These calculated values have been blurred a little, so none is exact.

Applied to Ru diffusing interstitially in polar orthorhombic hafnium(IV) oxide (Pca2₁, 1+ charge state, unpaired electrons: 1), approximate r2SCAN gives the upper bound on the migration barrier in the (0 1 0) plane as about 2.74 eV.
The approximate r2SCAN number for the upper bound to the energy barrier for migration in three dimensions of Pd migration by the interstitial mechanism in InGaAs2 (P-4m2, ordered zinc-blende, charge 0) is 0.3 eV.
With the approximate r2SCAN functional, the upper bound to the energy barrier for migration in three dimensions for Au diffusing interstitially in 4H-carborundum (P6₃mc, 1+ charge state) works out to about 1.5 eV.
In this work, the upper bound to the energy barrier for migration in three dimensions for Sn diffusing interstitially in wurtzite gallium mononitride (P6₃mc, 2+ charge state) at the approximate r2SCAN level is 2.77 eV.
System: Ru diffusing interstitially in wurtzite zinc monoxide (P6₃mc, 2+ charge state) (remark: At the highest saddle the closed shell isn't the lowest electronic state; If the spin changes on the way, to 4 unpaired electrons, the barrier in r2SCAN in the smaller cell could be as low as 1.13 eV; If the spin changes on the way, to 2 unpaired electrons, the barrier in r2SCAN could be as low as 1.01 eV; If the spin changes on the way, to 2 unpaired electrons, the barrier in HSE06 could be as low as 1.35 eV); functional: approximate r2SCAN; upper bound to the energy barrier for migration in three dimensions: about 1.7 eV.
Estimated upper bound to the energy barrier for migration in three dimensions for Au diffusing interstitially in zircon-type hafnium(IV) silicate (I4₁/amd, 1- charge state) (approximate r2SCAN): 0.94 eV.
Using approximate r2SCAN, we find that the upper bound to the energy barrier for migration in three dimensions for migration of the S_{As}–V_{As} pair in ordered zinc-blende InGaAs₂ (P4̄m2, 2+ charge state) (remark: The search reached its limit of time before it had tried every likely hop, so a lower path is likelier than usual; The guest and the vacancy have formal charges of one sign, so they may repel, and be kept together only by the definition) is about 2.7 eV.
Applied to He migration by the interstitial mechanism in Si2N2O (Cmc21, orthorhombic, charge 0), approximate r2SCAN gives the upper bound on the migration barrier in the (1 0 0) plane as about 1.73 eV.
The entry for F diffusing interstitially in ordered crystalline indium gallium zinc oxide (P2/m, 1- charge state) records the approximate r2SCAN upper bound to the energy barrier for migration in three dimensions as about 2.20 eV.
Density functional theory with approximate r2SCAN puts the upper bound to the energy barrier for migration in three dimensions for Ag migration by the interstitial mechanism in HfSiO4 (I41/amd, zircon-type, charge +1) at 3.05 eV.
Modelling As migration by the interstitial mechanism in HfO2 (Pca21, polar orthorhombic, charge +5) with approximate r2SCAN, one finds that the upper bound to the energy barrier for migration in three dimensions is about 3.43 eV.
Based on approximate r2SCAN, the upper bound to the energy barrier for migration in three dimensions for S diffusing interstitially in ordered ferroelectric hafnium zirconate (Pc, 2- charge state) (remark: In r2SCAN a form with the displaced host atom further from the guest, or the host further rearranged, lies up to 0.2 eV below the lowest compact form) is estimated at 2.3 eV.
The upper bound to the energy barrier for migration in three dimensions for Pt diffusing interstitially in ordered zinc-blende InGaAs₂ (P4̄m2, 1+ charge state, unpaired electrons: 1) (remark: The search reached its limit of time before it had tried every likely hop, so a lower path is likelier than usual), according to approximate r2SCAN, is 0.51 eV.
Here the upper bound to the energy barrier for migration in three dimensions for Li migration by the interstitial mechanism in HfO2 (Pca21, polar orthorhombic, charge +1) is given by approximate r2SCAN as 3.4 eV.
The predicted upper bound to the energy barrier for migration in three dimensions for F diffusing interstitially in monoclinic zirconium(IV) oxide (P2₁/c, 1+ charge state) (remark: The r2SCAN search in 96 sites also met a path whose top is at only about 1.8 eV; The lowest form's or the saddle's largest moves, in the smaller cell and then in HSE06, add up to over 0.8 Å, so HSE06's value is less sure; At the highest saddle the closed shell isn't the lowest electronic state; If the spin changes on the way, to 2 unpaired electrons, the barrier in r2SCAN could be as low as 1.91 eV), using approximate r2SCAN, is 2.93 eV.
For La diffusing interstitially in θ-aluminum(III) oxide (C2/m, 3+ charge state), approximate r2SCAN gives the upper bound on the migration barrier in the (2 0 1̄) plane as 2.9 eV.
System: Na diffusing interstitially in zircon-type ZrSiO₄ (I4₁/amd, 1+ charge state); functional: approximate r2SCAN; upper bound to the energy barrier for migration in three dimensions: about 2.12 eV.
